compound; symmetry; method; remark; result
a-Hf0.9Zn0.1O1.9/GaN gate stack; -; ML-r2SCAN with hybrid band edges; "a learned potential made the glass; this method failed a lab check"; electron barrier 1.8 eV
ZnGa2Te4; I-4; ML-r2SCAN+rVV10; -; static permittivity 11